According to ML-r2SCAN+rVV10, orthorhombic C13H14O3Cr [Fmmm] has an electron density of states mass of 7.4 m_e.
At the ML-r²SCAN level, monoclinic H20Li7Mg2Na9 [P2/m] shows an electron density of states mass of 0.93 m_e.
According to ML-r2SCAN+rVV10, orthorhombic CsGeO [Immm] has an electron density of states mass of 1.53 m_e.
At the ML-r2SCAN+rVV10 level, monoclinic Mg2Sn3SrTe6 [C2/m] shows an electron density of states mass of 0.51 m_e.
At the ML-r2SCAN+rVV10 level, Ba3BiN [C2/m] shows an electron density of states mass of 0.84 m_e.
According to ML-r²SCAN, monoclinic Ba2In3S12SrY3 [P2_1/m] has an electron density of states mass of 0.81 m_e.
At the ML-r2SCAN+rVV10 level, monoclinic C10H10Li2O8Se2 [P2_1/c] shows an electron density of states mass of 4.7 m_e.
At the ML-r²SCAN level, cubic HfO6SbSrTl [F-43m] shows an electron density of states mass of 0.64 m_e.
At the ML-r2SCAN+rVV10 level, Tl2Hf2GeSe6 [C2/m] shows an electron density of states mass of 1.73 m_e.
At the ML-r2SCAN+rVV10 level, monoclinic AlAs3CaZn [P2_1/m] shows an electron density of states mass of 0.68 m_e.
According to ML-r²SCAN, rhombohedral MoO6W [R3] has an electron density of states mass of 3.7 m_e.
At the ML-r2SCAN+rVV10 level, monoclinic Cl6MgRb2Tl2 [C2/m] shows an electron density of states mass of 1.10 m_e.
At the ML-r2SCAN+rVV10 level, orthorhombic Br8CaCeCs2 [Cmce] shows an electron density of states mass of 36 m_e.
According to ML-r2SCAN+rVV10, monoclinic AuCs4CuP2 [C2/m] has an electron density of states mass of 0.58 m_e.
At the ML-r²SCAN level, Y2O2S [P-3m1] shows an electron density of states mass of 1.06 m_e.
At the ML-r2SCAN+rVV10 level, triclinic C6H18MnN4Te3Sn [P-1] shows an electron density of states mass of 2.7 m_e.
At the ML-r2SCAN+rVV10 level, trigonal Cl6CsHfNa [P-31c] shows an electron density of states mass of 14.7 m_e.
At the ML-r2SCAN+rVV10 level, monoclinic Cl8Ga2KNa [P2/m] shows an electron density of states mass of 0.56 m_e.
At the ML-r²SCAN level, tetragonal lanthana [P4_2/nmc] shows an electron density of states mass of 0.83 m_e.
At the ML-r2SCAN+rVV10 level, orthorhombic AsFO [P2_12_12_1] shows an electron density of states mass of 2.7 m_e.
At the ML-r2SCAN+rVV10 level, orthorhombic OSnSrTe [Pnma] shows an electron density of states mass of 0.99 m_e.
According to ML-r²SCAN, orthorhombic As2MgPRbZn3 [Pmm2] has an electron density of states mass of 0.31 m_e.
According to ML-r2SCAN+U, monoclinic Mg2NiO8Sb2 [C2/c] has an electron density of states mass of 0.35 m_e.
At the ML-r²SCAN level, K2C2O4 [P3m1] shows an electron density of states mass of 3.1 m_e.